Compound, Functional, Remark, Estimated Tauc band gap [eV]
a-As17B5Se54Te24, ML-r2SCAN with HSE06's shift, a learned potential made the glass; this method failed a lab check, 1.1
a-Hf0.55Al0.28Ba0.17OxNy (N/(N+O) = 0.35), ML-r2SCAN with HSE06's shift, a learned potential made the glass; this method failed a lab check, 3.7
a-P0.74Ta0.15Al0.11O2.39, ML-r2SCAN with HSE06's shift, a learned potential made the glass; this method failed a lab check, 5.4
amorphous La51Si40Mo9 oxide, ML-r2SCAN with HSE06's shift, a learned potential made the glass; this method failed a lab check, 4.5
a-S17Se24Si47Te12, ML-r2SCAN with HSE06's shift, a learned potential made the glass; this method failed a lab check, 1.9
a-Hf0.41Al0.3Ti0.24Sr0.05O1.8, ML-r2SCAN with HSE06's shift, a learned potential made the glass; this method failed a lab check, 4.4
a-Hf0.61Si0.16Al0.12Na0.11OxNy (N/(N+O) = 0.44), ML-r2SCAN with HSE06's shift, a learned potential made the glass; this method failed a lab check, 3.7
a-Si0.46Y0.32Te0.17Ti0.05O1.84, ML-r2SCAN with HSE06's shift, a learned potential made the glass; this method failed a lab check, 4.3
amorphous Ti41Ge30Al22Co7 oxide, ML-r2SCAN with HSE06's shift, a learned potential made the glass; this method failed a lab check, 4.3
"non-crystalline Nb2O5-La2O3-TiO2 (32.5 mol% Nb2O5 and 30.1 mol% La2O3, balance TiO2)", ML-r2SCAN with HSE06's shift, a learned potential made the glass; this method failed a lab check, 4.4
amorphous Zr43Al38Sc19 oxide, ML-r2SCAN with HSE06's shift, a learned potential made the glass; this method failed a lab check, 5.4
a-As24In4Se49Y23, ML-r2SCAN with HSE06's shift, a learned potential made the glass; this method failed a lab check, 1.8
a-Nb0.78Zr0.22OxNy (N/(N+O) = 0.6), ML-r2SCAN with HSE06's shift, a learned potential made the glass; this method failed a lab check, 2.8
a-Si0.78Al0.22OxNy (N/(N+O) = 0.2), ML-r2SCAN with HSE06's shift, a learned potential made the glass; this method failed a lab check, 5.9
a-Zr0.93Pb0.07O1.93, ML-r2SCAN with HSE06's shift, a learned potential made the glass; this method failed a lab check, 4.7
a-Nb36Sb40Sn24, ML-r2SCAN with HSE06's shift, a learned potential made the glass; this method failed a lab check, 1.5
a-As40S47Te13, ML-r2SCAN with HSE06's shift, a learned potential made the glass; this method failed a lab check, 1.4
a-Hf0.37Si0.32Te0.31O2, ML-r2SCAN with HSE06's shift, a learned potential made the glass; this method failed a lab check, 4.2
a-As48Si39Te13, ML-r2SCAN with HSE06's shift, a learned potential made the glass; this method failed a lab check, 1.0
amorphous Zn85Bi15 oxynitride with 17% N, ML-r2SCAN with HSE06's shift, a learned potential made the glass; this method failed a lab check, 2.2
a-Y0.5Hf0.37Al0.13OxNy (N/(N+O) = 0.16), ML-r2SCAN with HSE06's shift, a learned potential made the glass; this method failed a lab check, 4.1
a-Al0.71Ti0.18Si0.11O1.645, ML-r2SCAN with HSE06's shift, a learned potential made the glass; this method failed a lab check, 4.4
a-Hf0.69Mg0.31OxNy (N/(N+O) = 0.16), ML-r2SCAN with HSE06's shift, a learned potential made the glass; this method failed a lab check, 4.2
a-As23Ge30Ta47, ML-r2SCAN with HSE06's shift, a learned potential made the glass; this method failed a lab check, 2.3